Machine-learning estimates for materials that may not exist (not simulated directly)

## Ba2CdO3 [P-3m1], (01-12) surface
an ML model of the study of adsorption in HSE06+D4 (starting from r2SCAN's structures) results
hydrogen adsorption energy E_ads at the HSE06-D4 level: -0.16 eV

## LaYSc6P7 (lanthanum yttrium scandium phosphide) [R3m]
ML-r²SCAN results
ΔH_f: -1.68 eV per atom

## Ce2Y2O7 (cerium yttrium oxide) [Fd-3m], (110) slab, from the bulk band edges
ML-r²SCAN results
E_vac − E_VBM: 5.45 eV

## Ni3RuSb3 (nickel ruthenium antimonide) [P6122]
ML-r²SCAN results
room-temperature resistivity: 32.2 μΩ·cm

## amorphous lanthanum silicon aluminum oxide (La0.5Si0.32Al0.18O1.66)
an ML model of a learned potential results
density ρ: 4.67 g cm⁻³

## La-Cu-Ga-Li compound LaCuGaLi [R3m]
ML-r²SCAN results
ΔH_f: -0.36 eV per atom

## Ba2Sn3Ge4Al [P-4m2]
ML-r²SCAN results
shear modulus of elasticity: 15.9 GPa

## a-MgSiON (21.2 at.% Mg, 20.4 at.% Si, 51.4 at.% O and 7 at.% N)
ML-HSE06 results
remark: a learned potential made the glass
estimated band gap (tail states included): 4.54 eV

## BaFe3MnRu3O12 [R-3], neutral vacant O site, O-rich limit
ML-r²SCAN results
defect formation energy: 3.75 eV

## Mg5TiO6 (magnesium titanium oxide) [P-3m1]
ML-r²SCAN results
shear modulus of elasticity: 125 GPa

## VRuS4 in bilayer form
ML-r2SCAN+rVV10 results
remark: this method failed a lab check
work of adhesion (W_ad): 0.378 J m-2

## Si0.3125Ge0.6875/Si0.84375Ge0.15625 on Si0.25Ge0.75(110)
ML-HSE06 with spin–orbit coupling results
remark: this method failed a lab check
VBO (Si0.3125Ge0.6875 − Si0.84375Ge0.15625): 0.30 eV

## C8H8NO9Pr [P-1], (100) slab
an ML model of the study of adsorption in HSE06+D4 (starting from r2SCAN's structures) results
hydrogen adsorption energy E_ads at the HSE06-D4 level: 0.25 eV

## Ge3PbSe8 [Ibam]
ML-r²SCAN results
average electron effective mass: 0.60 m_0

## thallium bromide (110)/SrMg2N2 (10-11) heterointerface
ML-r2SCAN+rVV10 with HSE06 band edges results
VBO (TlBr − SrMg2N2): -1.25 eV

## Zr5InSb3 (zirconium indium antimonide) [P63/mcm], (10-11) slab
an ML model of the study of adsorption in HSE06+D4 (starting from r2SCAN's structures) results
fluorine adsorption energy E_ads at the HSE06-D4 level: -2.70 eV

## amorphous As95Ta5 oxynitride with 25% N
ML-HSE06 results
remark: a learned potential made the glass
estimated band gap (tail states included): 3.25 eV

## MnP4O12 [R-3m], at 300 K
ML-r2SCAN+U results
lattice thermal conductivity κ_pure of isotopically pure material: 3.4 W m⁻¹ K⁻¹

## amorphous Hf40Si37Y23 oxide
ML-r2SCAN+rVV10 results
remark: a learned potential made the glass
density ρ: 5.87 g cm⁻³

## C14H24At12MnN8Nb6 [Fm-3m]
ML-r2SCAN+rVV10 results
hole effective mass m_h*: 5.2 m_0

## Ag5Si2 (silver silicide) [Cmcm], (100) slab
ML-r²SCAN results
E_surf: 0.80 J m-2

## Al3SbAs2 [Imm2]
ML-r2SCAN+rVV10 results
shear modulus of elasticity: 39.6 GPa

## Cs3Sb2I6Cl3 [P-3m1]
ML-r2SCAN+rVV10 results
hole effective mass m_h*: 0.76 m_0

## CdBe2Se3 (cadmium beryllium selenide) [Cc], Be-site Li
an ML model of the study of a defect (r2SCAN, against HSE06's band edges) results
remark: further charges may be stable
mid-gap defect formation energy in the most favourable chemical-potential limit: -0.23 eV